Estimated by a model fitted to DFT

| Formula | Symmetry | System | Functional | Migration barrier [eV] |
|---|---|---|---|---|
| BAs | F-43m | Si migration by the interstitial mechanism, zinc-blende, charge +2 | estimated DFT-r2SCAN | 1.57 |